{"formula": "PbTiO3/KNb0.75Sb0.25O3 on PbTiO3(001)", "xc": "an ML model of a dielectric-dependent hybrid + spin-orbit coupling", "remark": "this method failed a lab check", "electron barrier from PbTiO3 into KNb0.75Sb0.25O3 [eV]": -0.48}
{"formula": "interface of PbSnO3 with PbZrO3 on a (001) KTaO3 substrate", "xc": "an ML model of a dielectric-dependent hybrid + spin-orbit coupling", "remark": "this method failed a lab check", "electron barrier from PbSnO3 into PbZrO3 [eV]": 0.36}
{"formula": "interface of BiScO3 with YScxIn1−xO3 (x = 0.75) on a (001) LaScO3 substrate", "xc": "an ML model of a dielectric-dependent hybrid + spin-orbit coupling", "remark": "this method failed a lab check", "electron barrier from BiScO3 into YSc0.75In0.25O3 [eV]": 2.12}
{"formula": "interface of β-Al1.25In0.25Ga0.5O3 with β-AlInxGa1−xO3 (x = 0.25) on a (010) β-Ga2O3 substrate", "xc": "an ML model of a dielectric-dependent hybrid + spin-orbit coupling", "remark": "this method failed a lab check", "electron barrier from β-Al1.25In0.25Ga0.5O3 into β-AlIn0.25Ga0.75O3 [eV]": -0.13}